# Neural-network predictions for real and hypothetical materials (not calculations)

Gd2W3O12 in C2/c / ML-r2SCAN meta-GGA / volume 14.0 Å³/atom
Sc$_{8}$MoB$_{12}$O$_{3}$ in P$\bar{3}$m1 / ML-r2SCAN meta-GGA / volume 10.12 Å³/atom